Surrogate-model predictions

quartz-type GeO2, mobile interstitial Fe carrying total charge 0
functional: estimated r2SCAN
migration enthalpy: 0.53 eV

TiO2, Mo interstitial in the +4 charge state, anatase
functional: ML-HSE06
kinetic barrier to long-range diffusion: 1.82 eV

BeO (space group P63mc), Ru migration by the interstitial mechanism, wurtzite, charge +2
functional: ML-HSE06
diffusion barrier: 2.25 eV

ZnTe, Si(i) in charge state 0, zinc-blende
functional: ML-estimated r2SCAN
long-range migration barrier: 0.59 eV

SiC, diffusing S interstitials carrying total charge -2, 4H
functional: surrogate HSE06
kinetic barrier to long-range diffusion: 1.77 eV

rock-salt MgO, B on Mg moving with a neighbouring V_Mg in the -1 charge state
functional: estimated r2SCAN
migration enthalpy: 2.13 eV

TiN (space group Fm-3m), Nb_N–V_N complex, rock-salt
functional: estimated r2SCAN
migration barrier: 3.75 eV

AlN (space group P63mc), Ba migration by the interstitial mechanism, wurtzite, charge +2
functional: ML-r2SCAN
migration barrier: 1.18 eV

zinc-blende CdTe, interstitially diffusing Br [+1]
functional: surrogate r2SCAN
rate-limiting migration barrier: 0.61 eV

θ-Al2O3, mobile interstitial Se in the -2 charge state
functional: ML-predicted r2SCAN
migration enthalpy: 1.29 eV

tetragonal ZrO2, Ta_i with charge +1
functional: surrogate HSE06
diffusion barrier: 2 eV

tetragonal SrTiO3, Zr atom at an interstitial site carrying total charge +2
functional: ML-r2SCAN
long-range migration barrier: 1.71 eV

Sc2O3 (space group Ia-3), interstitial Mn with charge 0, bixbyite
functional: ML-estimated HSE06
energy barrier for diffusion (excluding formation): 0.85 eV

ZnO (space group P63mc), Mn migration by the vacancy mechanism, wurtzite, on Zn's site, paired with a vacancy of Zn, charge -2
functional: estimated r2SCAN
kinetic barrier to long-range diffusion: 1.07 eV

ZnSe (space group F-43m), interstitial Hf diffusion, zinc-blende, charge +4
functional: ML-estimated r2SCAN
long-range migration barrier: 1.6 eV

orthorhombic Si2N2O, Be interstitial [0]
functional: estimated r2SCAN
migration enthalpy: 1.2 eV

ZnS (space group F-43m), Hf on interstitial sites carrying total charge +4, zinc-blende
functional: ML-estimated HSE06
rate-limiting migration barrier: 1.81 eV

bixbyite Y2O3, Sr on the Y site paired with a Y vacancy in the -4 charge state
functional: ML-HSE06
migration barrier: 2.69 eV

Ga2O3, vacancy-mediated As_O (V_O partner) in charge state +1, β-phase
functional: ML-r2SCAN
migration energy: 2.6 eV

Si, interstitial Sr atom in charge state +2, diamond-cubic
functional: estimated r2SCAN
long-range migration barrier: 1.54 eV

tantalum carbide (TaC) (space group No. 225), vanadium–vacancy pair moving on the Ta sublattice, rock-salt
functional: ML-predicted DFT (r2SCAN)
migration barrier: 4.61 eV

monoclinic HfO2, C_i with charge +2
functional: ML-estimated r2SCAN
hopping barrier for long-range diffusion: 1.3 eV

SnO2, interstitial Pd in charge state 0, rutile
functional: ML-predicted HSE06
activation energy for migration: 0.36 eV

LaAlO3 (space group R-3c), Ta migration by the interstitial mechanism, rhombohedral, charge +5
functional: estimated r2SCAN
diffusion barrier: 3.16 eV

Ta (space group Im-3m), substitutional Cl on the Ta sublattice diffusing with a Ta vacancy, bcc
functional: ML-predicted r2SCAN
migration barrier: 1.07 eV

rhombohedral YOF, mobile interstitial Na [+1]
functional: ML-predicted HSE06
migration energy: 1.57 eV

ZrSiO4 (space group I41/amd), migration of interstitial C, zircon-type, charge -2
functional: ML-predicted r2SCAN
migration enthalpy: 1.26 eV

C, Mn_C–V_C complex in charge state 0, diamond-cubic
functional: estimated r2SCAN
energy barrier for diffusion (excluding formation): 7.49 eV

SiO2, interstitial Cr atom carrying total charge +1, α-quartz
functional: ML-r2SCAN
energy barrier for diffusion (excluding formation): 0.42 eV

CaF2 (space group Fm-3m), interstitial Sb atom in the +5 charge state, fluorite-type
functional: ML-r2SCAN
migration energy: 2.95 eV

Cu2O (space group Pn-3m), vanadium migration by the interstitial mechanism, cuprite, charge +2
functional: estimated r²SCAN
migration barrier: 0.75 eV

InP (space group F-43m), S interstitial [+2], zinc-blende
functional: ML-predicted HSE06
migration barrier: 1.35 eV